Estimated by a model fitted to DFT

aluminum nitride AlN, complex of cadmium incorporated on the aluminum sublattice and germanium incorporated on the aluminum sublattice
functional: surrogate DFT-HSE06
remark: shallow levels aren't counted
transition level above valence band (+1/0): 0.45 eV

monoclinic Ga₂O₃, complex of indium incorporated on the gallium sublattice and strontium incorporated on the gallium sublattice
functional: ML-estimated DFT-HSE06
binding energy (positive if they attract) (In_Ga(0) + Sr_Ga(-1) → In_Ga–Sr_Ga(-1)): -0.04 eV

monoclinic HfO₂ (space group P2₁/c), complex of indium incorporated on the hafnium sublattice and a carbon interstitial
functional: ML-estimated DFT-HSE06
binding energy (positive if they attract) (In_Hf(-1) + C_i(+1) → In_Hf–C_i(0)): 0.6 eV

magnesium oxide MgO, complex of scandium incorporated on the magnesium sublattice and a hydrogen interstitial
functional: ML-estimated DFT-HSE06
remark: shallow levels aren't counted
transition level above valence band (+2/0): 4.06 eV

cubic Sc₂O₃, complex of aluminum incorporated on the scandium sublattice and iron incorporated on the scandium sublattice
functional: ML-DFT-HSE06
binding energy (positive if they attract) (Al_Sc(0) + Fe_Sc(0) → Al_Sc–Fe_Sc(0)): 0.11 eV

theta-Al₂O₃ (space group C2/m), complex of barium incorporated on the aluminum sublattice and gallium incorporated on the aluminum sublattice
functional: ML-DFT-HSE06
binding energy (positive if they attract) (Ba_Al(0) + Ga_Al(0) → Ba_Al–Ga_Al(0)): 0.1 eV

2H-MoS2 (space group P63/mmc), Fe on Mo's site next to N on S's site
functional: estimated DFT-HSE06
remark: shallow levels aren't counted
transition level above valence band (0/-1): 0.34 eV

lanthanum aluminum oxide LaAlO₃ (space group R-3c), interstitial arsenic diffusion, rhombohedral, q=+3
functional: ML-DFT-r2SCAN
migration barrier: 1.9 eV

gallium arsenide GaAs, arsenic-vacancy-assisted migration of arsenic-site fluorine, q=+3
functional: ML-DFT-HSE06
migration barrier: 2.37 eV

low quartz (SiO₂), complex of carbon incorporated on the oxygen sublattice and calcium incorporated on the silicon sublattice
functional: ML-predicted DFT-HSE06
binding energy (positive if they attract) (C_O(+2) + Ca_Si(0) → C_O–Ca_Si(+2)): 7.65 eV

monoclinic ZrO₂ (space group P2₁/c), complex of barium incorporated on the zirconium sublattice and carbon incorporated on the zirconium sublattice
functional: ML-DFT-HSE06
binding energy (positive if they attract) (Ba_Zr(-2) + C_Zr(0) → Ba_Zr–C_Zr(-2)): 1.48 eV

BN (space group F-43m), complex of strontium incorporated on the boron sublattice and a hydrogen interstitial
functional: ML-estimated DFT-HSE06
binding energy (positive if they attract) (Sr_B(0) + H_i(+1) → Sr_B–H_i(+1)): 1.92 eV